ML estimates for materials that may not exist (not calculations).

- AlP1−xSbx (x = 0.3125)/AlAs1−xSbx (x = 0.4375) heterojunction, pseudomorphic on InP(001): ML-HSE06 + SOC (remark: this method failed a lab check) hole barrier from the first layer into the second -0.07 eV
- InxAl1−xAs (x = 0.5)/In0.125Al0.8125Ga0.0625P heterojunction, pseudomorphic on InAs0.875P0.125(001): ML-HSE06 + SOC (remark: this method failed a lab check) hole barrier from the first layer into the second 0.17 eV
- InxGa1−xAs (x = 0.9375)/In0.3125Ga0.6875As0.25Sb0.75 heterojunction, pseudomorphic on InP(001): ML-HSE06 + SOC (remark: this method failed a lab check) hole barrier from the first layer into the second -0.63 eV
- In0.5625Al0.0625Ga0.375As/HgxMg1−xS (x = 0.375) heterojunction, pseudomorphic on Ge(001): ML-HSE06 + SOC (remark: this method failed a lab check) hole barrier from the first layer into the second 1.62 eV
- InAs1−xPx (x = 0.25)/InxGa1−xSb (x = 0.875) heterojunction, pseudomorphic on InAs0.4375Sb0.5625(001): ML-HSE06 + SOC (remark: this method failed a lab check) hole barrier from the first layer into the second -0.51 eV
- GaAs1−xSbx (x = 0.875)/InxAl1−xP (x = 0.3125) heterojunction, pseudomorphic on In0.25Ga0.75As(001): ML-HSE06 + SOC (remark: this method failed a lab check) hole barrier from the first layer into the second 1.58 eV
- AlSb/Hg0.3125Mg0.6875S0.9375Te0.0625 heterojunction, pseudomorphic on In0.49Ga0.51As(110): ML-HSE06 + SOC (remark: this method failed a lab check) hole barrier from the first layer into the second 1.89 eV
- AlSb/Hg0.375Mg0.625S0.0625Te0.9375 heterojunction, pseudomorphic on InP0.1875Sb0.8125(001): ML-HSE06 + SOC (remark: this method failed a lab check) hole barrier from the first layer into the second 0.63 eV
- Zn0.6875Cd0.3125Te/In0.875Ga0.125As0.875Sb0.125 on AlSb(001): ML-HSE06 + SOC (remark: this method failed a lab check) hole barrier from the first layer into the second -0.23 eV
- InAs1−xPx (x = 0.5)/InxAl1−xP (x = 0.25) heterojunction, pseudomorphic on In0.9375Ga0.0625P(110): ML-HSE06 + SOC (remark: this method failed a lab check) hole barrier from the first layer into the second 0.53 eV
- Si1−xGex (x = 0.65625)/In0.0625Al0.1875Ga0.75P heterojunction, pseudomorphic on Si(001): ML-HSE06 + SOC (remark: this method failed a lab check) hole barrier from the first layer into the second 0.92 eV
- ZnSe1−xTex (x = 0.0625)/Si1−xSnx (x = 0.09375) heterojunction, pseudomorphic on GaAs(110): ML-HSE06 + SOC (remark: this method failed a lab check) hole barrier from the first layer into the second -0.94 eV
- Al0.4375Ga0.5625As/Al0.6875Ga0.3125As0.9375P0.0625 on GaAs(110): ML-HSE06 + SOC (remark: this method failed a lab check) hole barrier from the first layer into the second 0.17 eV
- In0.6875Al0.3125As0.3125Sb0.6875/In0.6875Al0.3125As0.75P0.25 heterojunction, pseudomorphic on GaSb(001): ML-HSE06 + SOC (remark: this method failed a lab check) hole barrier from the first layer into the second 0.55 eV
- ZnTe/InxAl1−xAs (x = 0.875) heterojunction, pseudomorphic on GaAs0.125Sb0.875(110): ML-HSE06 + SOC (remark: this method failed a lab check) hole barrier from the first layer into the second -0.02 eV
- AlxGa1−xAs (x = 0.75)/InxAl1−xP (x = 0.5625) heterojunction, pseudomorphic on GaAs(110): ML-HSE06 + SOC (remark: this method failed a lab check) hole barrier from the first layer into the second 0.27 eV
- GaAs/Al0.75Ga0.25As0.75Sb0.25 heterojunction, pseudomorphic on GaAs(001): ML-HSE06 + SOC (remark: this method failed a lab check) hole barrier from the first layer into the second -0.04 eV
- In0.125Ga0.875As0.625Sb0.375/AlAs1−xPx (x = 0.8125) heterojunction, pseudomorphic on InP(001): ML-HSE06 + SOC (remark: this method failed a lab check) hole barrier from the first layer into the second 0.94 eV
- InP/GaAs1−xSbx (x = 0.4375) heterojunction, pseudomorphic on InAs(001): ML-HSE06 + SOC (remark: this method failed a lab check) hole barrier from the first layer into the second -0.70 eV
- Si1−xGex (x = 0.875)/Cd0.0625Mg0.9375S0.6875Se0.3125 heterojunction, pseudomorphic on Si0.9375Ge0.0625(001): ML-HSE06 + SOC (remark: this method failed a lab check) hole barrier from the first layer into the second 2.42 eV
- In0.4375Ga0.5625As0.9375Sb0.0625/ZnTe heterojunction, pseudomorphic on ZnTe(110): ML-HSE06 + SOC (remark: this method failed a lab check) hole barrier from the first layer into the second 0.29 eV
- In0.625Al0.375As0.4375P0.5625/MgSe heterojunction, pseudomorphic on AlAs0.9375Sb0.0625(110): ML-HSE06 + SOC (remark: this method failed a lab check) hole barrier from the first layer into the second 1.53 eV
- Si1−xGex (x = 0.3125)/Si1−xGex (x = 0.40625) heterojunction, pseudomorphic on GaAs(001): ML-HSE06 + SOC (remark: this method failed a lab check) hole barrier from the first layer into the second -0.04 eV
- In0.625Ga0.375As0.6875P0.3125/GaAs heterojunction, pseudomorphic on In0.375Al0.625As(001): ML-HSE06 + SOC (remark: this method failed a lab check) hole barrier from the first layer into the second -0.20 eV